Rough figures, taken from calculations and perturbed at random.

If approximate r2SCAN is used for substitutional Bi on Ge or Si sites at the Ge/Si(110) interface (0.8×10¹⁴ cm⁻²), the resulting segregation energy from bulk Si is about -0.02 eV.
The predicted work of separation for P63/mmc TaS2(0001) on F-43m BN(110) (remark: this method failed a lab check: work of separation), using approximate r²SCAN+rVV10, is about 0.35 J/m².
We report the approximate r²SCAN+rVV10 with HSE06 band edges conduction band discontinuity ΔEc (positive if higher in the top layer) for monolayer MoSeTe stacked on monolayer PdSe2 as about 1.1 eV.
In approximate PBE0, the pairing energy (V_O^{×} + V_O^{×} -> (V_O–V_O)^{×}, energy cost of separating the pair) associated with a nearest-neighbor V_O–V_O pair in zircon (ZrSiO4) is 0.32 eV.
We report the approximate r²SCAN+rVV10 with HSE06 band edges valence band discontinuity ΔEv (positive if higher in the film) for the P6_3/mmc MoTe2(0001)/I4/mmm Ba4As2O(001) heterointerface as -0.60 eV.
For the energy at the substitutional site in the third Ge atomic layer relative to the main interface site for Sn in place of Ge or Si at the interface of Si0.5Ge0.5 on Ge(001) (1.55×10¹⁴ per cm²) (remark: the alloy is an ordered stand-in), the approximate HSE06 value is about -0.02 eV.
Here the φBp for a Pmmn RuB2(110) contact on Pnma Sb2Se3(101) (remark: this method failed a lab check: a barrier's change between two metals on one substrate) is given by approximate r²SCAN+rVV10 with HSE06 band edges as -0.07 eV.
The approximate r2SCAN value of the relative solute energy in bulk Si0.5Ge0.5 (solute in bulk Si taken as zero) for As replacing Ge or Si at the interface between Si0.5Ge0.5 and the Si(111) substrate (1.95×10¹⁴ cm⁻²) (remark: the alloy is an ordered stand-in) is 0.03 eV.
The pairing energy (S_N^{•} + V_B′ -> (S_N–V_B)^{×}, energy cost of separating the pair) obtained with approximate HSE06 for a nearest-neighbor S_N–V_B pair in cubic BN (remark: S_N–v_B(0) has rearranged away from the named sites) is 3.8 eV.
